Surrogate-model predictions

{"compound": "orthorhombic TiGe2(111) deposited on tetragonal LaCuOS(001)", "method": "ML-estimated r2SCAN+rVV10", "remark": "this method failed a lab check: work of separation", "work of separation [J m⁻²]": 1.69}
{"compound": "P63/mmc AlTi4N3(0001) on R-3m KErS2(0001)", "method": "ML-estimated r2SCAN+rVV10", "remark": "this method failed a lab check: work of separation", "work of separation [J m⁻²]": 0.44}
{"compound": "trigonal PtSe2(0001) deposited on pyrite-type PdSb2(110)", "method": "ML-estimated r2SCAN+rVV10", "work of separation [J m⁻²]": 0.7}
{"compound": "C40 NbGe2(0001) deposited on brownmillerite Ba2In2O5(100)", "method": "ML-estimated r2SCAN+rVV10", "remark": "this method failed a lab check: work of separation", "work of separation [J m⁻²]": 2.23}
{"compound": "I41md TaP(103) on Cmc21 MoP2(010)", "method": "ML-estimated r2SCAN+rVV10", "work of separation [J m⁻²]": 1.7}
{"compound": "hexagonal NbN(10-10) deposited on trigonal BaSb2O6(11-20)", "method": "ML-estimated r2SCAN+rVV10", "remark": "this method failed a lab check: work of separation", "work of separation [J m⁻²]": 1.8}
{"compound": "CsCl-type HoHg(110) deposited on trigonal Ag2F(10-10)", "method": "ML-estimated r2SCAN+rVV10", "work of separation [J m⁻²]": 3.14}
{"compound": "A15 Cr3Si(100) deposited on hexagonal Mo2GaC(10-10)", "method": "ML-estimated r2SCAN+rVV10", "work of separation [J m⁻²]": 3.31}
{"compound": "cubic HoTe(100) deposited on body-centered tetragonal In(110)", "method": "ML-estimated r2SCAN+rVV10", "work of separation [J m⁻²]": 0.92}
{"compound": "cubic CaSe(100) deposited on orthorhombic Sr3P4(100)", "method": "ML-estimated r2SCAN+rVV10", "work of separation [J m⁻²]": 0.47}
{"compound": "tetragonal CdZnTe2(100) [zincblende (110)] deposited on orthorhombic Ag2GeS3(110)", "method": "ML-estimated r2SCAN+rVV10", "work of separation [J m⁻²]": 0.34}
{"compound": "WB(110) (α-MoB type)–TiAl(101) interface", "method": "ML-estimated r2SCAN+rVV10", "remark": "this method has passed no lab check, and failed one on pairs that react", "work of separation [J m⁻²]": 3.81}
{"compound": "cubic SiC2N4(111) deposited on rhombohedral Sr3P2O8(0001)", "method": "ML-estimated r2SCAN+rVV10", "work of separation [J m⁻²]": 1.21}
{"compound": "cubic SrTl(110) deposited on tetragonal NbPd3(112)", "method": "ML-estimated r2SCAN+rVV10", "work of separation [J m⁻²]": 2.46}
{"compound": "CoSi(001) (FeSi type)–Al(001) interface", "method": "ML-estimated r2SCAN+rVV10", "remark": "this method has passed no lab check, and failed one on pairs that react", "work of separation [J m⁻²]": 2.84}
{"compound": "tetragonal MnF2(100) deposited on tetragonal Sr4As2O(101)", "method": "ML-estimated r2SCAN+rVV10", "work of separation [J m⁻²]": 1.21}